crystal  space group  case  functional  remark  result
tetragonal Sr$_4$MgCo$_2$O$_{11}$(101)  I$\bar{4}$, tetragonal  from the bulk band edges  ML-DFT-HSE06  -  ionization potential 5.7 eV
TaC(100)/ML ZrS$_3$ contact  -  -  ML-r²SCAN+rVV10 with HSE06 band edges  this method failed a lab check  electron barrier height 0.0 eV